Output of a DFT surrogate

Calculations on Rh in Pd at 400 K with ML-r2SCAN yield a grain-boundary segregation free energy ΔG_seg of -0.11 eV.

With ML-r2SCAN with HSE06 band edges, we obtain for the aluminum self-interstitial in AlGa2BSb4 in C2, monoclinic (remark: further charges may be stable) a transition level ε(+/0) measured from the VBM of 0.88 eV.

With ML-r2SCAN+rVV10, we obtain for RbSb2TeSe3 in R-3m, rhombohedral (remark: without LO-TO splitting) a highest-frequency Γ mode without LO–TO splitting of 206 cm-1.

Calculations on monolayer SnO on Sb(01-12) with ML-r2SCAN+rVV10 with HSE06 band edges (remark: this method failed a lab check) yield a Φ_Bn of 1.90 eV.

With ML-r2SCAN+rVV10, we obtain for C13H12Cl3N3Zn in P-1, triclinic a hole mass of 6.7 mₑ.

With ML-r2SCAN+rVV10 with HSE06 band edges, we obtain for a cubic niobium carbide (100) contact on chalcopyrite CaGeN2(101) (remark: this method failed a lab check) a Φ_Bn of 2.18 eV.

With ML-r2SCAN, we obtain for the In–Ba antisite pair in Ba3In11 in Immm, orthorhombic (charge: 0) a formation energy of a pair of neighbouring anti-site defects of 1.46 eV.

Calculations on Fm-3m Fe3Al(110) on I4/mmm Bi2O2Se(103) with ML-r2SCAN+rVV10 with HSE06 band edges (remark: this method failed a lab check) yield a Φ_Bn of -0.47 eV.